Approximate values from a learned model for known or invented materials (not calculations)

With ML-r2SCAN, we obtain for amorphous 28.6Al₂O₃-49.6SiO₂-18Sc₂O₃-3.8Y₂O₃ (mol%) (remark: a learned potential made the glass) a formation energy of -3.2 eV/atom.